Estimates from a network trained on simulations for real and hypothetical materials (not simulated directly):

We ran ML-DFT-r2SCAN on largely disordered NiPb deposited on a-SiO2 (remark: a learned potential made the glass) and found that its work of separation with slabs frozen at the interface geometry is 0.1 J m-2.

When Te0.44Al0.38Hf0.18O1.81 glass is calculated with ML-r2SCAN with HSE06's shift (remark: a learned potential made the glass; this method failed a lab check), the predicted E_g (Tauc) is 4.0 eV.

We ran ML-HSE06+SOC on In0.75Al0.25As/In0.9375Al0.0625P0.625Sb0.375, (001) orientation, at the in-plane lattice constant of InP (remark: this method failed a lab check) and found that its hole barrier from In0.75Al0.25As into In0.9375Al0.0625P0.625Sb0.375 is -0.4 eV.

We ran ML-r2SCAN+rVV10 on CaAg2As2 (space group Cmcm) and found that its rigidity modulus is 26 GPa.

We ran ML-DFT-r2SCAN on In0.5Zn0.39Sn0.11O1.36 glass (remark: a learned potential made the glass) and found that its static dielectric constant ε_0 is 15.

We ran ML-r2SCAN+rVV10 on the Pd (110)/monolayer h-BN junction and found that its unrelaxed interfacial cleavage energy is 0.7 J m-2.

When an O interstitial in GePt3O8 (space group P3221) is calculated with ML-r2SCAN with HSE06 band edges (remark: further charges may be stable), the (+/0) defect level above the top of the valence band is 0.7 eV.

When the (10-12) surface of BaSrO2 (space group P3121) is calculated with ML-DFT-r2SCAN, the IP is 2.8 eV.

We ran ML-DFT-r2SCAN on Mg8SiGeC6 (space group Cmc21) and found that its predicted band gap is 1.3 eV.

We ran ML-RPBE on the (0001) surface of Sn12PtPbO16 (space group P63/mmc) and found that its energy of oxygen adsorption with the revised Perdew–Burke–Ernzerhof (RPBE) functional is 1.9 eV.

When the (010) surface of Mg2Mn2C3 (space group Pc) is calculated with ML-DFT-r2SCAN, the vacuum work function is 3.7 eV.

When Sc4Co2SiAg2Sn2 (space group P4mm) is calculated with ML-DFT-HSE06, the predicted band gap is 0.0 eV.

When the Ga_Sn + Sn_Ga antisite pair in Zr5GaSn2 (space group I4/mcm) (charge: 0) is calculated with ML-DFT-r2SCAN, the ΔE for site exchange of a nearby atom pair is 0.6 eV.

When the (101) surface of Cr8PaSn8As7O48 (space group C2) is calculated with ML-r2SCAN+U+rVV10, the surface energy is 1.6 J m-2.

When PbSn0.5Ti0.5O3/Ca0.5Pb0.5SnO3, (001) orientation, at the in-plane lattice constant of K0.5Ag0.5NbO3 is calculated with an ML model of a dielectric-dependent hybrid+SOC (remark: this method failed a lab check), the electron barrier from PbSn0.5Ti0.5O3 into Ca0.5Pb0.5SnO3 is 0.2 eV.

When an Al atom occupying a Sc lattice site in ScSb (space group P63mc) is calculated with ML-r2SCAN+rVV10 with HSE06 band edges (remark: further charges may be stable), the (+/0) defect level above the top of the valence band is 0.0 eV.

We ran ML-r2SCAN+U on Mg3TaFe2Si2O12 (space group P1) and found that its rigidity modulus is 64 GPa.

When the (001) surface of BiC2O2 (space group I4/mmm) is calculated with ML-r2SCAN+rVV10, the surface energy is 0.3 J m-2.

When Y8IrAu2 (space group C2/m) is calculated with ML-DFT-r2SCAN, the predicted band gap is 0.0 eV.

When β-Al0.75Ga1.25O3/β-Al0.25In0.25Ga1.5O3 on β-Al1.25Ga0.75O3(−201) is calculated with an ML model of a dielectric-dependent hybrid+SOC (remark: this method failed a lab check), the electron barrier from β-Al0.75Ga1.25O3 into β-Al0.25In0.25Ga1.5O3 is -0.6 eV.

We ran ML-DFT-r2SCAN on a neutral O vacancy in NaNi5V2O12 (space group Pn-3) (O-rich) and found that its E_form is 1.6 eV.

We ran ML-DFT-r2SCAN on Ba2MnCd2As2O2 (space group I4/mmm) (remark: without LO-TO splitting) and found that its highest Γ-point phonon frequency is 373 cm^-1.

When La2NbGa3Pd5 (space group P4/mmm) is calculated with ML-DFT-r2SCAN, the bulk modulus B is 114 GPa.

We ran ML-DFT-r2SCAN on the (10-10) surface of In3N2 (space group P-3m1) and found that its vacuum work function is 4.2 eV.